tetragonal Y<sub>3</sub>Ni<sub>4</sub>Si<sub>4</sub> (P4/mmm) | ML-DFT-r2SCAN | stiffness matrix element C<sub>44</sub>: 78 GPa
tetragonal Nd<sub>2</sub>ZnSb<sub>4</sub> (P-4m2) | ML-r²SCAN+rVV10 | stiffness matrix element C<sub>44</sub>: 33 GPa
tetragonal Ni<sub>4</sub>AgZn<sub>5</sub> (P4/mmm) | ML-DFT-r2SCAN | stiffness matrix element C<sub>44</sub>: 98 GPa
tetragonal Y<sub>5</sub>Mg<sub>2</sub> (I4/mmm) | ML-DFT-r2SCAN | stiffness matrix element C<sub>44</sub>: 41 GPa
LaSc2GeSi (I4mm) | ML-DFT-r2SCAN | stiffness matrix element C<sub>44</sub>: 45 GPa
trigonal TiTa<sub>2</sub>Se<sub>4</sub>S<sub>2</sub> (P3m1) | ML-r²SCAN+rVV10 | stiffness matrix element C<sub>44</sub>: 8 GPa
BaLa2PdPt2 (Cm) | ML-DFT-r2SCAN | stiffness matrix element C<sub>44</sub>: 20 GPa
tetragonal Dy<sub>2</sub>CuO<sub>4</sub> (P4<sub>2</sub>/ncm) | ML-r²SCAN+U | stiffness matrix element C<sub>44</sub>: 37 GPa